Surrogate-model predictions

formula & method & remark & result \\
\hline
tetragonal Hf$_3$Si$_2$ (111) on top of cubic NdHg (100) & ML-estimated r²SCAN+rVV10 & - & work per unit area to separate the interface into two free surfaces 2.7 J/m^2 \\
Ni(111) on MoSi2(001) (molybdenum disilicide structure) & ML-estimated r²SCAN+rVV10 & this method has passed no lab check, and failed one on pairs that react & reversible work per unit area to separate the interface into two free surfaces 4.58 J/m^2 \\
cubic HfRu (100) on top of orthorhombic AgCuS (100) & ML-estimated r²SCAN+rVV10 & this method failed a lab check: work of separation & work per unit area to separate the interface into two free surfaces 2.98 J/m^2 \\
hexagonal Ti$_2$AlN (0001) on top of cubic YPt$_2$ (111) & ML-estimated r²SCAN+rVV10 & - & work per unit area to separate the interface into two free surfaces 4.77 J/m^2 \\